Estimates, from a fitted model

For each compound: ML-estimated Debye temperature [kelvins]; ML-estimated volume per atom [Å³]
ZnGe2W5, 363 15.1
Mn4Au3, 253 16.0
Ca0.3Sr0.7Pd3P (space group I4_1md), 232 17.6
RbNiNO4 (space group Pnma), 301 14.4
Co6W6V, 390 13.1
Mo5P0.66B2.34, 498 12.1
Nb0.84Mo0.16 (space group Im-3m), 289 17.6
Ni3S, 352 11.9
Ni2Ge3, 354 14.4
La4CoBi, 154 31
Ga3Re7, 335 14.6
Ca0.95Sm0.05Cu1.86Ge2, 340 17.7
Cs4GeMo6O22, 249 17.0
CoSi0.95B0.05, 621 11.0
ScTaV (space group Im-3m), 219 18.8
NdIn7Au3, 192 22
Pt6FeSb2, 218 16.3
CoSbAs, 401 17.6
MnSi3V4, 598 13.0
PtSb1.49Sn0.51 (space group Pnnm), 248 23
YV12 (space group Fm-3m), 352 15.0
Na2Si2Se5, 184 27
Pb0.1S0.92Sn0.9, 213 25
Pd2.728Au0.4Sn0.715Ge0.157, 246 15.8